Machine-learning estimates, not calculations

A nearest-neighbor V<sub>N</sub>–In<sub>Ga</sub> pair in GaN was studied in ML-predicted HSE06 hybrid DFT, where its binding energy (positive if they attract) (between neutral defects) equals 0.75 eV.
Within ML-estimated HSE06 hybrid DFT, a nearest-neighbor Y<sub>Zr</sub>–W<sub>Zr</sub> pair in baddeleyite (ZrO<sub>2</sub>) is found to have a binding energy (positive if they attract) (W_Zr(-1) + Y_Zr(-1) → W_Zr–Y_Zr(-2)) of -0.12 eV.